Properties predicted by machine learning for known or invented materials

We ran ML-r2SCAN+rVV10 on PrOI (001) (P4/nmm) deposited on RbSmS2 (10-14) (R-3m) (remark: this method failed a lab check) and found that its work of separation is 0.26 J/m².